Estimated by a model fitted to DFT

In_Ge–Cr_i in Ge was studied in ML-estimated HSE06, where its complex binding energy for n-type limit, E_F = E_c (energy released on pairing) equals 0.49 eV.
Within ML-predicted HSE06, Ca_Ga–Ca_Ga in As1 Ga1 is found to have a complex binding energy for Ca_Ga^{1-} + Ca_Ga^{1-} + h⁺ -> (Ca_Ga-Ca_Ga)^{1-} (energy released on pairing) of -0.1 eV.
Within surrogate HSE06, S_Si–Cr_i in Si is found to have a complex binding energy for S_Si^{0} + Cr_i^{0} -> (S_Si-Cr_i)^{0} (energy released on pairing) of 1.4 eV.
C_O–Lu_Si in alpha-quartz SiO2 [P3221, No. 154] was studied in surrogate HSE06, where its complex binding energy for C_O^{2-} + Lu_Si^{1-} -> (C_O-Lu_Si)^{3-} (energy released on pairing) equals -1.19 eV.
C_La–Cr_i in A-La2O3 was studied in ML-predicted HSE06, where its complex binding energy for C_La^{1+} + Cr_i^{3+} -> (C_La-Cr_i)^{4+} (energy released on pairing) equals 1.21 eV.
Within surrogate HSE06, Si_C–Ni_i in diamond (C) is found to have a complex binding energy for E_F = E_v + E_g/2 (energy released on pairing) of 0.25 eV.
B on Al's site next to Cl on O's site in theta-Al2O3 [C2/m] was studied in ML-HSE06, where its complex binding energy for B_Al^{0} + Cl_O^{1-} -> (B_Al-Cl_O)^{1-} (energy released on pairing) equals 1.54 eV.
Nb_Be–Fe_i in wurtzite BeO was studied in estimated HSE06, where its complex binding energy for E_F = E_v + E_g/2 (energy released on pairing) equals 0.27 eV.
C_Ga–F_N in Ga1 N1 was studied in estimated HSE06, where its complex binding energy for C_Ga^{1+} + F_N^{0} + e⁻ -> (C_Ga-F_N)^{0} (energy released on pairing) equals 2.12 eV.
Within ML-predicted HSE06, B on Si's site next to P on Ge's site in zinc-blende SiGe [F-43m] (an ordered alloy) is found to have a complex binding energy for B_Si^{1-} + P_Ge^{1+} -> (B_Si-P_Ge)^{0} (energy released on pairing) of 0.3 eV.
Interstitial Cr next to interstitial H in bixbyite In2O3 [Ia-3] was studied in estimated HSE06, where its complex binding energy for Cr_i^{0} + H_i^{1+} -> (Cr_i-H_i)^{1+} (energy released on pairing) equals 0.4 eV.
Interstitial Cl next to interstitial vanadium (V, which isn't a vacancy) in anatase TiO2 [I41/amd] was studied in ML-estimated HSE06, where its complex binding energy for Cl_i^{1-} + vanadium_i^{1+} -> (Cl_i-vanadium_i)^{0} (energy released on pairing) equals 0.5 eV.